Machine-learning estimates, not calculations

tetragonal Ti2N(110) deposited on trigonal Zr5Te6(10-10) | ML-estimated r²SCAN+rVV10 | separation work 2.55 J m-2
tetragonal Ba2ZnN2(101) deposited on rhombohedral TlSbTe2(01-12) | ML-estimated r²SCAN+rVV10 | separation work 0.43 J m-2
Ag(111)–Bi2O3(−101) (bismite structure) interface | ML-estimated r²SCAN+rVV10 (remark: this method failed a lab check: a work of adhesion's change between two substrates) | ideal work of separation (W_sep) 0.76 J m-2
I41md NbP(103) on R-3m LiCoO2(10-14) | ML-estimated r²SCAN+rVV10 (remark: this method failed a lab check: work of separation) | separation work 1.39 J m-2
hexagonal BaAg5(0001) deposited on fcc Au(111) | ML-estimated r²SCAN+rVV10 | separation work 2.22 J m-2
tetragonal AlInP2(100) [zincblende (110)] deposited on cubic BaZrO3(100) | ML-estimated r²SCAN+rVV10 | separation work 1.1 J m-2
tetragonal ZnGeP2(110) deposited on rhombohedral RhF3(0001) | ML-estimated r²SCAN+rVV10 | separation work 2.28 J m-2
R-3m Bi(01-12) on P213 RhSi(110) | ML-estimated r²SCAN+rVV10 | separation work 1.18 J m-2